Machine-learning estimates for materials that may not exist (not first-principles results)

Calculations on Yb4Si3O9F6 in Cmcm with ML-r2SCAN meta-GGA yield an estimated band gap E_g of 0.69 eV. Calculations on the (10-11) surface of ScMn6Sn6 in P6/mmm with ML-r2SCAN meta-GGA yield a surface energy of 0.92 J/m2. With ML-r2SCAN meta-GGA, we obtain for PtTa on amorphous SiO2 (remark: a learned potential made the glass) an unrelaxed interfacial separation energy per unit area of 1.35 J/m2. With ML-r2SCAN+rVV10 with HSE06 band edges, we obtain for Se_{i} in Ag2HgSe2 in P21/c (at the allowed chemical potentials that minimize its formation energy) (remark: further charges may be stable) a formation energy ΔE_f with the Fermi level at the center of the bandgap of 1.11 eV. With an ML model of a dielectric-dependent hybrid + SOC, we obtain for the junction between La0.5Y0.5Al0.5Sc0.5O3 and SrSnO3 (substrate: AgTa0.25Nb0.75O3(001)) (remark: this method failed a lab check) an E_c(SrSnO3) - E_c(La0.5Y0.5Al0.5Sc0.5O3) of -2.70 eV. Calculations on a La2NiAs(112) slab in Pmc21 with an ML model of the study of adsorption in HSE06+D4 (starting from r2SCAN's structures) yield a ΔE_ads of H (HSE06-D4) of -1.13 eV. Calculations on orthorhombic SrRuO3(100)/double perovskite Ca3WO6(010) with ML-r2SCAN+rVV10 (remark: this method failed a lab check) yield an ideal work of separation of 2.94 J/m2. With ML-r2SCAN meta-GGA, we obtain for VTc2Ge in Fm-3m a bulk modulus B_0 of 267 GPa. With ML-r2SCAN+rVV10, we obtain for a single K ↔ Na site swap in NaKS in Pnma (charge: 0) an energy cost of swapping two nearby atoms of 0.65 eV. Calculations on a single Cd ↔ Sb site swap in CdSb2 in Pna21 (charge: 0) with ML-r2SCAN meta-GGA yield an energy cost of swapping two nearby atoms of 1.80 eV. Calculations on amorphous Sn33In31Zn22Fe14 oxide with ML-r2SCAN with HSE06's shift (remark: a learned potential made the glass; this method failed a lab check) yield an estimated Tauc gap energy E_T of 2.34 eV. Calculations on a TiNbTc(110) slab in I4mm with ML-r2SCAN meta-GGA yield a surface energy of 2.47 J/m2. With ML-r2SCAN meta-GGA, we obtain for Al5Nb3O12 in P63/mmc (remark: without LO-TO splitting) a highest phonon wavenumber at q = 0 (without LO–TO splitting) of 867 cm-1. With ML-r2SCAN+rVV10 with HSE06 band edges, we obtain for As on Se's site in InSe in C2/m (in the growth that favours it most) (remark: further charges may be stable) a formation energy ΔE_f with the Fermi level at the center of the bandgap of 0.74 eV. With ML-r2SCAN meta-GGA, we obtain for a LaRh3Ga2(101) slab in Imma a surface energy of 1.58 J/m2. Calculations on P and Ge on each other's sites in TbGe3P4 in Pnma (charge: 0) with ML-r2SCAN+rVV10 yield an energy cost of swapping two nearby atoms of 0.53 eV. With ML-r2SCAN+rVV10, we obtain for CaMgPBr in R-3m an effective hole mass of 1.50 m_e. Calculations on the (130) surface of Zr2Co2Cu in Immm with ML-RPBE yield a DFT-RPBE adsorption energy E_ads of H of -0.72 eV. Calculations on amorphous As25S15Se60 with an ML model of a learned potential yield a density of 3.90 g/cm3. With ML-r2SCAN+rVV10, we obtain for amorphous Sn75Si25 oxide (remark: a learned potential made the glass) a tensile modulus of 102 GPa. Calculations on a film of RuAl(110) on LaInO3(100) with ML-r2SCAN+rVV10 (remark: this method failed a lab check) yield an ideal work of separation of 2.01 J/m2. With ML-r2SCAN with HSE06 band edges, we obtain for Au on Ra's site in RaMn2N2 in I4/mmm (remark: further charges may be stable) a (−1/0) level relative to the valence band maximum of 0.36 eV. Calculations on a Mn2Rh3Al2(001) slab in I4/mmm with ML-r2SCAN meta-GGA yield a surface energy of 1.73 J/m2. Calculations on a Mg7Al22O40(100) slab in C2 with ML-r2SCAN meta-GGA yield a surface energy of 1.76 J/m2.